Values estimated by a neural network (not simulated directly)

ML-DFT (r2SCAN) gives triclinic ZnBeAlSi2N5 (space group P1, no. 1) an estimated band gap of 4.8 eV. ML-r2SCAN+rVV10 with HSE06 band edges gives the Rh(110)/α-In2Se3 monolayer (octahedral In down) junction (remark: this method failed a lab check) an electron barrier of -0.2 eV. ML-hybrid DFT (HSE06) gives AgTi6Ta3O20 (space group C2) (remark: without LO-TO splitting) a top optical phonon of 934 cm-1. ML-r2SCAN+rVV10 gives orthorhombic GdSeI (space group Pmmn, no. 59) a mean electron mass of 4 m_e.